Estimated by a model fitted to DFT

With ML-estimated r2SCAN+rVV10, we obtain for Co2FeAl(110) [Fm-3m] deposited on CuInS2(110) [I-42d] (remark: this method failed a lab check: work of separation) a separation work of 1.8 J/m2.

With ML-estimated r2SCAN+rVV10, we obtain for TaS2(0001) [P6_3/mmc] deposited on LaOF(100) [P4/nmm] (remark: this method failed a lab check: work of separation) a separation work of 0.59 J/m2.

With ML-estimated r2SCAN+rVV10, we obtain for LaZn5(0001) [P6/mmm] deposited on Al(100) [Fm-3m] a separation work of 2.27 J/m2.

With ML-estimated r2SCAN+rVV10, we obtain for Al(111) [Fm-3m] deposited on LaSb(100) [Fm-3m] a separation work of 1.04 J/m2.

With ML-estimated r2SCAN+rVV10, we obtain for TiGa3(112) [I4/mmm] deposited on LaTe(100) [Fm-3m] a separation work of 1.34 J/m2.

With ML-estimated r2SCAN+rVV10, we obtain for Pt3Ge(112) [I4/mcm] deposited on PrHg(100) [Pm-3m] a separation work of 3.99 J/m2.

With ML-estimated r2SCAN+rVV10, we obtain for I4/mmm Pt2Si(112) on F-43m InP(100) (remark: this method failed a lab check: work of separation) a separation work of 2.15 J/m2.

Calculations on a film of Ir(111) on BaF2(110) with ML-estimated r2SCAN+rVV10 (remark: this method failed a lab check: a work of adhesion's change between two substrates) yield an ideal work of separation (W_sep) of 0.5 J/m2.